# Output of a DFT surrogate for real and hypothetical materials (not calculations)

Mg3ZnAg8Ge4Se4S12 (space group Cm), (023) surface / an ML model of the study of adsorption in HSE06 (starting from r2SCAN's structures) / CO adsorption energy (HSE06): -0.43 eV
SeSiSr4Te (space group Cc), tellurium interstitial / ML-r2SCAN with HSE06 band edges (remark: further charges may be stable) / donor level (+/0) above Ev: 0.33 eV
TiAl(101) on Y2SiO5(−111) (X2 oxyorthosilicate structure) / ML-r2SCAN+rVV10 (remark: this method failed a lab check) / separation work: 1.40 J/m2
Mo2O5Sr (space group Pmmm) / ML-r²SCAN / elastic shear modulus: 95 GPa
As3Au8Ir3Rh3Sn2 (space group Pmmm) / ML-r2SCAN+rVV10 / estimated energy gap: 0.00 eV
Hf solute in Cu at 400 K / ML-r²SCAN / grain boundary segregation free energy: -0.88 eV
CuIn2Pt9 (space group P4/mmm) / ML-r²SCAN / plasma frequency ωp: 4.70 eV
Fe2F7 (space group Imma), (011) surface, from the bulk band edges / ML-HSE / valence band maximum below the vacuum level: 10.94 eV
MgSe2 (space group R-3), (10-14) surface / ML-r²SCAN / valence band maximum below the vacuum level: 5.58 eV
Cd3EuMg5S6 (space group Cmcm) / ML-r²SCAN / optical dielectric constant calculated with r2SCAN: 6.45
Fe5Pt6Ga (space group Immm), neutral Fe vacancy, Fe-rich / ML-r²SCAN / energy of formation: 1.07 eV
P4/nmm Bi2OS2(001) with a P6/mmm YbSi2(11-20) overlayer / ML-r2SCAN+rVV10 with HSE06 band edges (remark: this method failed a lab check) / n-type SBH: -0.47 eV